Estimates, from a fitted model

Assume the ML-estimated conduction-band effective mass of MgSnAs2 is 0.064 m₀.
Assume the ML-estimated conduction-band effective mass of NI3 (R-3) is 0.61 m₀.